Predictions of a model fitted to DFT for materials that may not exist:

According to ML-r2SCAN+rVV10, AgMg2AlTe4 (silver magnesium aluminum telluride) in No. 82 (evaluated at temperature T = 300 K) has a median lifetime (heat carriers) of 54 ps.